Surrogate-model predictions

[ML-r2SCAN+rVV10] CaSnO3(10-14) [R-3]/HgCdTe2(100) [P-4m2] [zincblende (110)] interface: W_sep = 0.56 J m-2
[ML-r2SCAN+rVV10] Mo3Te4(10-11) [R-3]/Zn(10-10) [P6_3/mmc] interface: W_sep = 0.82 J m-2
[ML-r2SCAN+rVV10] YSi2(10-10) [P6/mmm]/FeCo(110) [Pm-3m] interface: W_sep = 3.39 J m-2
[ML-r2SCAN+rVV10] Fm-3m YH2(111) on Fm-3m Cs2PbCl6(111) (remark: this method failed a lab check: work of separation): W_sep = 2.29 J m-2